Machine-learning estimates, not calculations

diamond, nearest-neighbor pair of a copper interstitial and an O_C substitution by ML-estimated HSE06 (remark: shallow levels aren't counted) -> transition level above valence band (+1/0) 2.06 eV